Estimated by a model fitted to DFT

ML-estimated HSE06 predicts that the V_Ga defect and an extra Be atom between lattice sites on neighbouring sites in wurtzite GaN (P63mc) has a fixed-charge binding energy for v_Ga(0) + Be_i(+2) → v_Ga–Be_i(+2) of 2.1 eV. ML-predicted HSE06 predicts that Mo at a site normally held by Si and Be on the Si sublattice side by side in zircon-type HfSiO4 has a complex binding energy, Be_Si(-2) + Mo_Si(-2) → Be_Si–Mo_Si(-4) of -1.05 eV.